Formula	Method	Remark	Density [g/cm³]
a-Ga24In12Te64	ML-r2SCAN+rVV10	a learned potential made the glass	5.5
a-Ge38Te17Se45	ML-r2SCAN+rVV10	a learned potential made the glass	4.7
amorphous Co37Hf45Zr18	ML-DFT-r2SCAN	a learned potential made the glass	11.3
amorphous Ta95Zr5 alloy	ML-DFT-r2SCAN	a learned potential made the glass	15.3
amorphous Si64Fe16B11P9 oxide	ML-r2SCAN+rVV10	a learned potential made the glass	2.5
amorphous Ni71W17B12 alloy	ML-DFT-r2SCAN	a learned potential made the glass	11.4
a-La0.83Sc0.17O1.39N0.073	ML-r2SCAN+rVV10	a learned potential made the glass	5.9
a-(ZrO2)0.56(SiO2)0.29(TiO2)0.15	ML-r2SCAN+rVV10	a learned potential made the glass	4.3
amorphous Ti53Fe30B17	ML-DFT-r2SCAN	a learned potential made the glass	5.5
amorphous 45SnO2·32ZnO·23SiO2	ML-r2SCAN+rVV10	a learned potential made the glass	5.3
a-Y0.63Zr0.22Al0.15O1.151N0.306	ML-r2SCAN+rVV10	a learned potential made the glass	5.0
amorphous Ga37As46Te17	ML-r2SCAN+rVV10	a learned potential made the glass	5.2
amorphous 88.3HfO2·7.3La2O3·4.5Al2O3	ML-r2SCAN+rVV10	a learned potential made the glass	8.6
amorphous 79.3HfO2·11.7Al2O3·8.9PbO	ML-r2SCAN+rVV10	a learned potential made the glass	8.4
a-Nb32Ge19S49	ML-r2SCAN+rVV10	a learned potential made the glass	4.7
amorphous Zn65Ga25Sn10 oxide	ML-r2SCAN+rVV10	a learned potential made the glass	5.6
amorphous 69.4CaO·15.6La2O3·15TiO2	ML-r2SCAN+rVV10	a learned potential made the glass	4.1
a-(TiO2)0.9(HfO2)0.1	ML-r2SCAN+rVV10	a learned potential made the glass	4.6
a-Si0.85Hf0.15O0.545N0.97	ML-r2SCAN+rVV10	a learned potential made the glass	4.0
amorphous Nb35Sb29As4Te32	ML-r2SCAN+rVV10	a learned potential made the glass	6.4
a-Ga42Te21Se37	ML-r2SCAN+rVV10	a learned potential made the glass	5.0
amorphous Si85Ba11B4 oxide	ML-r2SCAN+rVV10	a learned potential made the glass	2.7
amorphous 70.9Ta2O5·29.1HfO2	ML-r2SCAN+rVV10	a learned potential made the glass	7.8
amorphous Hf62Ta38 oxynitride with 51% N	ML-r2SCAN+rVV10	a learned potential made the glass	9.9